Values estimated by a neural network (not calculations)

We ran ML-r²SCAN on the (010) surface of BaBi2O6 [Pbam] and found that its VBM depth below vacuum is 6.38 eV. When Li1 Na1 O7 P2 Zn1(100) [P2_1/c] is calculated with ML-r²SCAN, the VBM depth below vacuum is 6.76 eV. We ran ML-GGA-PBEsol on Au2 Be1 S4(100) [I-4] and found that its VBM depth below vacuum is 5.89 eV. When Am1 Br6 Cs2 K1(111) [Fm-3m] is calculated with ML-r2SCAN+rVV10, the VBM depth below vacuum is 4.44 eV. When Na3 Pa1 Se8 Y3(01-12) [R-3m] is calculated with ML-r²SCAN, the VBM depth below vacuum is 3.68 eV. When Al2 O12 Sc1 V3(100) [I-4] is calculated with ML-r²SCAN, the VBM depth below vacuum is 8.17 eV. When Cl1 Cu1 O2 Sr2(10-14) [R-3m] is calculated with ML-r2SCAN+rVV10, the VBM depth below vacuum is 3.99 eV. When Ruddlesden–Popper SrNd2Al2O7(001) is calculated with ML-r²SCAN (remark: 4f levels left out), the VBM depth below vacuum is 4.44 eV. We ran ML-r²SCAN on the (112) surface of LiEuF4 [I41/a] and found that its VBM depth below vacuum is 7.66 eV. We ran ML-r2SCAN+rVV10 on Ge1 Sb2 Zn1(110) [I-42d] and found that its VBM depth below vacuum is 4.71 eV. We ran ML-r²SCAN on the (001) surface of Bi2ZnO4 [P1] and found that its VBM depth below vacuum is 5.12 eV. When K1 Sc1 Se2(0001) [P6_3/mmc] is calculated with ML-r²SCAN, the VBM depth below vacuum is 1.56 eV. We ran ML-r²SCAN on Ag2 Cd1 S4 Ti1(101) [P-42m] and found that its VBM depth below vacuum is 5.88 eV. We ran ML-r²SCAN on a (10-14) slab of sodium indate (NaInO2) [R-3m] and found that its VBM depth below vacuum is 5.28 eV. We ran ML-r2SCAN+rVV10 on Ge4 Si7(02-21) [R-3m] and found that its VBM depth below vacuum is 4.97 eV. We ran ML-r²SCAN on Ca1 O3 Pd1(111) [P-1] and found that its VBM depth below vacuum is 5.36 eV.